Estimates, from a fitted model

The room-temperature ML-estimated fundamental band gap for RbV<sub>0.75</sub>Tc<sub>0.25</sub>Br<sub>3</sub> is approximately 1.95 electronvolts.
K<sub>2</sub>H<sub>6</sub>PtGe<sub>4</sub>N<sub>4</sub>O<sub>3</sub>: ML-estimated volume per atom = 13.71 Å³ per atom
The room-temperature ML-estimated resistivity in K<sub>2</sub>Os<sub>3</sub>S<sub>2</sub> is 5.1 μΩ-cm.
Example 2.3. NiCrBa<sub>3</sub>O<sub>6</sub> (R-3c, No. 167) has an ML-estimated lattice constant a of 9.19 ångströms.
The ML-estimated thermal conductivity κ of ZnZr<sub>2</sub>RbF<sub>11</sub> is generally given as 1.2 W/(m K).
Slide 4: AlLa<sub>4</sub>SbS<sub>9</sub> at a glance
ML-estimated band-gap energy: 1.85 electron volts
Nb<sub>3</sub>LaO<sub>9</sub> (P2<sub>1</sub>/c, No. 14)? ML-estimated ε_0 is 56.
# room-temperature ML-estimated C44 for F<sub>4</sub>NiPd
value = '20.1 GPa'
For K2PdI0.4Cl3.6, the room-temperature ML-estimated band gap is 1.8 eV.
For Nb<sub>0.33</sub>Mo<sub>0.67</sub>: ML-estimated bulk modulus ≈ 260 GPa
A: CoYS<sub>3</sub> has an ML-estimated elastic constant C33 of 131 GPa.
SrLa2Ga2O7 (room temperature) — ML-estimated Poisson's ratio ν: 0.26